ML-r2SCAN+rVV10 predicts that C10F8ClP3O2Zn (P-1) has an electron band mass of 4.9 m_e.